ML-r2SCAN predicts that CsMn$_6$O$_{12}$ [P-1] has a shear modulus μ of 39.2 GPa.
ML-r2SCAN predicts that Co$_6$Hf$_4$Pd$_3$Cu$_{11}$ [P4mm] has a shear modulus μ of 65 GPa.